Predictions of a model fitted to DFT for real and hypothetical materials:

Calculations on the rhombohedral SrAl2O(GaO3)2 (0001) surface [R32, No. 155] (from the bulk band edges) with ML-HSE06 hybrid DFT yield an ionization energy of 5.65 eV.
Calculations on the (101) facet of tetragonal NaYO2 (sodium yttrium oxide) [I41/amd, No. 141] (from the bulk band edges) with ML-HSE06 hybrid DFT yield an ionization energy of 5.74 eV.